Machine-learning estimates, not calculations

Task: estimate the estimated r²SCAN+rVV10 result for an YPt3 (100)/MgAl2O4 (100) stack (remark: this method failed a lab check: work of separation).
Answer: work of separation per unit area 2.34 J m⁻²

Task: estimate the estimated r²SCAN+rVV10 result for a Pt (111)/SrNbO3 (010) stack.
Answer: work of separation per unit area 3.16 J m⁻²

Task: estimate the estimated r²SCAN+rVV10 result for a hexagonal NbN (10-10)/Ta2Ni (110) stack.
Answer: work of separation per unit area 4.57 J m⁻²

Q: What does estimated r²SCAN+rVV10 give for P63/mmc NiAs(10-10) on P63/mmc Ti2AlC(0001)?
A: The work of separation per unit area is 3.6 J m⁻².

Task: estimate the estimated r²SCAN+rVV10 result for the rutile-structured SnO2 (101)/CuPd (110) interface (remark: this method failed a lab check: a work of adhesion's change between two substrates).
Answer: interface separation energy 1.78 J m⁻²

Q: What does estimated r²SCAN+rVV10 give for I-42m V3S(110) on Fm-3m Ni(100)?
A: The work of separation per unit area is 3.61 J m⁻².

Task: estimate the estimated r²SCAN+rVV10 result for Pm-3n V3Si(100) on P63/mmc TiSe(10-10).
Answer: work of separation per unit area 2.69 J m⁻²

Task: estimate the estimated r²SCAN+rVV10 result for a BiSe2 (10-1)/CaBr2 (010) stack.
Answer: work of separation per unit area 0.57 J m⁻²

Q: What does estimated r²SCAN+rVV10 give for a TiN (100)/YB6 (110) stack?
A: The work of separation per unit area is 2.29 J m⁻².

Q: What does estimated r²SCAN+rVV10 give for Fm-3m Ag(111) on P42/mnm SnO2(101) (remark: this method failed a lab check: work of separation)?
A: The work of separation per unit area is 1.25 J m⁻².

Task: estimate the estimated r²SCAN+rVV10 result for a TmMg (100)/Sr2In2O5 (100) stack (remark: this method failed a lab check: work of separation).
Answer: work of separation per unit area 4.34 J m⁻²

Task: estimate the estimated r²SCAN+rVV10 result for P63/mmc BaAgSb(10-10) on Fm-3m Cs2SnCl6(110).
Answer: work of separation per unit area 0.89 J m⁻²